Output of a DFT surrogate for materials that may not exist (not simulated directly)

an ML model of a learned potential gives amorphous Al44Mg32Ge24 oxide a density of 3.16 g/cm³. ML-r²SCAN with HSE06's shift predicts that non-crystalline AlGeLaOx (Al:Ge:La = 67:17:16) (remark: a learned potential made the glass; this method failed a lab check) has an estimated Tauc gap of 5.66 eV. ML-r²SCAN+rVV10 predicts that CsGaBr3 (cesium gallium bromide) (No. 14) has an electron effective mass of 1.95 electron masses. ML-r²SCAN+rVV10 gives MgGaPTe(001) (No. 31) an ionization energy of 5.48 eV. ML-r²SCAN+rVV10 predicts that CdC6H9N9·3H2O(20-1) (No. 9) has a surface energy of 0.26 J/m². ML-r²SCAN gives BiB4Pb3AuS11 (No. 147) a hole mass of 1.68 m_e. ML-r²SCAN+rVV10 with HSE06 band edges predicts that In4Sn3O12(01-1) (P-1) on YOF(0001) (R-3m) has a valence offset (film less substrate) of -0.33 eV. ML-r²SCAN predicts that amorphous SiO2/HfO2 with an oxide layer of 75% Ac and 25% Ra (remark: a learned potential made the glass; this method failed a lab check; the HfO2 is largely crystalline) has a threshold shift of -0.740 V.